Estimated by a model fitted to DFT

Q: What does ML-predicted r2SCAN+rVV10 give for an I4/mmm TiH₂(101)/P6/mmm YB₂(101̄1) stack?
A: The W_sep is 2.04 J/m^2.

Task: estimate the ML-predicted r2SCAN+rVV10 result for a Pm3̄m NiAl(110)/Pm3̄m BaSnO₃(100) stack (remark: this method failed a lab check: work of separation).
Answer: W_sep 2.1 J/m^2

Task: estimate the ML-predicted r2SCAN+rVV10 result for a P6₃/mmc Pt₂B(101̄0)/F4̄3m BAs(111)B stack (remark: this method failed a lab check: work of separation).
Answer: W_sep 2.83 J/m^2

Task: estimate the ML-predicted r2SCAN+rVV10 result for an Ir(001) coating on YPO₄(100) (remark: this method failed a lab check: a work of adhesion's change between two substrates).
Answer: W_sep 0.97 J/m^2

Task: estimate the ML-predicted r2SCAN+rVV10 result for a Cmcm Pd₃S(001)/C2/m Nb₆C₅(110) stack.
Answer: W_sep 3.31 J/m^2

Task: estimate the ML-predicted r2SCAN+rVV10 result for an I4/mcm Ni₂B(101)/Fdd2 Ba₃P₄(010) stack (remark: this method failed a lab check: work of separation).
Answer: W_sep 1.95 J/m^2

Task: estimate the ML-predicted r2SCAN+rVV10 result for a Pm3̄m MgPd(111)/Fd3̄m HfW₂(111) stack.
Answer: W_sep 3.98 J/m^2

Q: What does ML-predicted r2SCAN+rVV10 give for Im-3m Na(111) on Fd-3m LiZn(111)?
A: The W_sep is 0.66 J/m^2.